These calculated values have been blurred a little, so none is exact

Mn on Ga's site next to interstitial Ga in wurtzite GaN was studied in approximate HSE06 (remark: Mn_Ga–Ga_i(+2) has rearranged away from the named sites; Mn_Ga–Ga_i(+1) has rearranged away from the named sites), where its transition level above valence band (+2/+1) equals 3.03 eV. Within approximate HSE06, substitutional P on the Si sublattice diffusing with a Si vacancy in charge state +1 in SiC (F-43m) (3C) (remark: In r2SCAN the search met a form with two or more host atoms on other elements' sites, 3.4 eV under the path's top; The program warned of excitonic_instability at the lowest form or on the highest hop, so an electronic state may not be the lowest; At the highest saddle the closed shell isn't the lowest electronic state; If the spin changes on the way, to 2 unpaired electrons, the barrier in r2SCAN could be as low as 5.68 eV; If the spin changes on the way, to 2 unpaired electrons, the barrier in HSE06 could be as low as 6.40 eV) is found to have an energy barrier for diffusion (excluding formation) (in all three dimensions) of 6.91 eV. Within approximate HSE06, the Ca_Al-H_i complex in wurtzite AlN is found to have a E(0/-2) − E_VBM of 4.17 eV. N at a B site next to a H atom at an interstitial site in bulk hexagonal BN was studied in approximate HSE06, where its energy of the +1/0 transition below the conduction band bottom equals 2.95 eV. A complex of C occupying one Si site and the Al_Si substitutional defect at nearest-neighbour separation in β-Si3N4 was studied in approximate HSE06, where its 0/-1 charge-state transition energy above the VBM equals 1.16 eV. Within approximate HSE06, P on In's site next to a vacancy of In in zinc-blende InP (F-43m) (remark: P_In–v_In can rearrange into a lower defect; v_In(0) can rearrange into a lower defect; the host may rearrange around v_In(0); v_In can rearrange into a lower defect) is found to have a binding energy (positive if they attract) (between neutral defects) of 2.55 eV. Si on Hf's site next to a vacancy of O in HfZrO4 (Pc) (an ordered alloy) was studied in approximate HSE06, where its stabilization energy of the pair in Si_Hf(0) + v_O(0) → Si_Hf–v_O(0) equals 0.4 eV. Within approximate HSE06, a vacancy of Ga next to interstitial H in InGaZnO4 (P2/m) (an ordered alloy) (remark: the host may rearrange around v_Ga–H_i(+1)) is found to have a +1/-2 level relative to the VBM of 1.16 eV. Within approximate HSE06, a nearest-neighbor pair of Sc in place of one Zr atom and Al in place of one Zr atom in monoclinic ZrO2 (remark: the host may rearrange around Al_Zr–Sc_Zr(0)) is found to have a charge-neutral pair binding energy of 1.03 eV. Within approximate HSE06, a V_As vacancy beside Te substituting for As in zinc-blende GaAs (remark: the host may rearrange around Te_As–v_As(0); Te_As–v_As can rearrange into a lower defect; v_As can rearrange into a lower defect) is found to have a fixed-charge binding energy for Te_As(+1) + v_As(-1) → Te_As–v_As(0) of 0.94 eV. Interstitial H diffusion in GaP (F-43m) (zinc-blende, charge +1) was studied in approximate r2SCAN, where its activation energy for migration (in all three dimensions) equals 0.62 eV. Within approximate HSE06, the nearest-neighbour pair of substitutional Ga on the Ti site and the O monovacancy in rutile TiO2 (remark: sensitive to the host's soft mode) is found to have a binding energy (positive if they attract) (Fermi level at the host's own trapped hole's level) of 0.11 eV. Within approximate HSE06, Si in place of one Al atom paired with a Si atom occupying an Al site in θ-Al2O3 is found to have a binding energy in the neutral charge state of 1.52 eV. Within approximate HSE06, a complex of substitutional Ga on the Mg sublattice and Li at a Mg site in rock-salt MgO is found to have a binding energy (positive if they attract) (between neutral defects) of 5.9 eV. One H atom in an interstitial position as a nearest neighbour of the H_i defect in zinc-blende SiGe (F-43m) (an ordered alloy) was studied in approximate HSE06, where its binding energy evaluated at the conduction band's bottom equals 0.51 eV. Within approximate HSE06, a complex of lutetium substituting for hafnium and a N_O substitution in monoclinic HfO2 (P21/c) (remark: the host may rearrange around Lu_Hf–N_O(+4); N_O(+5) may not be converged) is found to have a binding energy (attraction positive) for Lu_Hf(-1) + N_O(+5) → Lu_Hf–N_O(+4) of 1.14 eV. Substitutional Zr on the Si sublattice beside P substituting for Si in α-quartz SiO2 (P3221) was studied in approximate HSE06 (remark: the host may rearrange around P_Si–Zr_Si(-1)), where its thermodynamic +1/-1 level above the valence band equals 5.57 eV. The Cl_S-V_S complex in 2H-WS2 (P63/mmc) was studied in approximate HSE06, where its pair binding energy for a Fermi level at mid-gap equals 0.51 eV. Al on the La site paired with a vacant O site in hexagonal La2O3 (P-3m1) was studied in approximate HSE06, where its thermodynamic +2/+1 level above the valence band equals 4.19 eV. A complex of substitutional S on the Ge sublattice and a Sn_Ge substitution in germanium was studied in approximate HSE06, where its binding energy for S_Ge(0) + Sn_Ge(0) → S_Ge–Sn_Ge(0) equals 0.33 eV. The H_i-H_i pair in zinc-blende AlAs (F-43m) was studied in approximate HSE06, where its binding energy in the neutral charge state equals 2.9 eV. Within approximate HSE06, Au at a site normally held by Si with substitutional Te on the Si site as its nearest neighbour in silicon is found to have a neutral binding energy of 2.15 eV. In on Ga's site next to S on O's site in beta-Ga2O3 (C2/m) was studied in approximate HSE06, where its binding energy (positive if they attract) (between neutral defects) equals -0.16 eV. Within approximate HSE06, the P_C-P_C complex in C (Fd-3m) (remark: P_C–P_C(0) has rearranged away from the named sites; the host may rearrange around P_C–P_C(0)) is found to have a transition level above valence band (+2/0) of 3.25 eV.